non-crystalline 84Y2O3·9Al2O3·7La2O3 was studied in ML-r2SCAN+rVV10 (remark: a learned potential made the glass), where its mass density equals 5.1 g/cc.